amorphous As75La20Sc5 oxide by ML-r²SCAN (remark: a learned potential made the glass) -> formation energy per atom (ΔEf) -2.26 eV atom⁻¹